Estimated by a model fitted to DFT

alpha-Al2O3 (R-3c), substitutional As on the O site immediately neighbouring the Nb-on-Al substitution by ML-predicted HSE06 (remark: shallow levels aren't counted) → depth of the +3/+2 level below the CBM 6.42 eV
wurtzite AlN (P63mc), Sc at an Al site beside a Cd atom occupying an Al site by ML-predicted HSE06 → fixed-charge binding energy (q = 0) 0.07 eV